Machine-learning estimates, not calculations

1. bixbyite diindium trioxide in Ia-3, No. 206, Na-Ge pair (Na(In)–Ge(In)): ML-estimated HSE06 binding energy of the complex for (Ge(In)–Na(In)) (q = -1) from Ge(In) (q = +1) + Na(In) (q = -2) (energy cost of separating the pair) 1 eV
2. HfZrO4 in Pc, La on Hf's site next to Sc on Hf's site, an ordered alloy: estimated HSE06 binding energy of the complex for (La(Hf)–Sc(Hf)) (q = +1) from La(Hf) (q = +1) + Sc(Hf) (q = 0) (energy cost of separating the pair) 1.07 eV
3. α-quartz germanium(IV) oxide in P3121, No. 152, Nb-Ca pair (Nb(Ge)–Ca(Ge)): ML-predicted HSE06 binding energy of the complex for (Ca(Ge)–Nb(Ge)) (q = +2) from Ca(Ge) (q = +1) + Nb(Ge) (q = +1) (energy cost of separating the pair) 0.39 eV
4. 4H-carborundum in P63mc, No. 186, vacancy-Si pair (V(Si)–Si(C)): ML-HSE06 binding energy of the complex for p-type limit, EF = Ev (energy cost of separating the pair) 3.55 eV